README: all listed values are machine-learned estimates of what the stated method would give and should not be cited as calculations or measurements. Some random noise has been added.

As for Se on a host lattice site at the SiGe(110) face beneath a layer of Sn (remark: an idealized interface), the energy of segregation (dopant at the optimal interface site minus dopant in the semiconductor) with ML-predicted r2SCAN comes out at -1.97 eV.
The short answer is that the ML-predicted r2SCAN best-site segregation energy (interface minus semiconductor interior) for the C-on-Si substitution at the buried interface of amorphous Ti0.8Si0.2O2-covered SiGe(001) (remark: an idealized interface; a learned potential made the glass) is -1.4 eV.
In the case of Se substituting for Ge in the interfacial region of CoSi/Ge(001) (remark: an idealized interface), the interface segregation energy (lowest-energy interface site minus semiconductor bulk site) from ML-predicted r2SCAN is -2.00 eV.
With the ML-predicted r2SCAN functional, the energy of segregation (dopant at the optimal interface site minus dopant in the semiconductor) for substitutional In on the Ge site placed at the CuZn-on-Ge(001) interface (remark: an idealized interface) works out to -0.9 eV.
Applied to Sn on the Si sublattice at the buried interface of TaAl3 (relaxed from COD 4312726)-covered Si(001) (remark: an idealized interface), ML-predicted r2SCAN gives the energy of segregation (dopant at the optimal interface site minus dopant in the semiconductor) as 0.23 eV.
What does ML-predicted r2SCAN give for the segregation energy (best interface site versus semiconductor bulk, negative values favour pile-up) of a single Ga atom replacing Ge in the interfacial region of TiSi2/Ge(001) (remark: an idealized interface)? about -0.2 eV.
This section concerns the As-on-Ge substitution at the plane of contact between Er3Si5 and Ge(110) (remark: an idealized interface), whose segregation energy per atom (most stable interface position minus a position inside the semiconductor) in ML-predicted r2SCAN is -1.5 eV.
Within the ML-predicted r2SCAN approximation, the interfacial dopant segregation energy for the TiSb/Si(001) heterointerface hosting the Li_i defect (remark: an idealized interface) takes the value -0.7 eV.
Going by ML-predicted r2SCAN, the best-site segregation energy for one B atom in an interstitial position at the boundary between Si(001) and a film of Er5Si3 (Mn5Si3 type) (remark: an idealized interface) should be -3.8 eV.
The segregation energy per dopant atom obtained with ML-predicted r2SCAN for Li at an interstitial site at an interface site in the Mo2C (ζ-Fe2N type)/SiGe(001) stack (remark: an idealized interface) is -0.97 eV.
For the Ti_i defect in the interfacial region of CrGe/Si(111) (remark: an idealized interface), the ML-predicted r2SCAN best-site segregation energy is -0.57 eV.
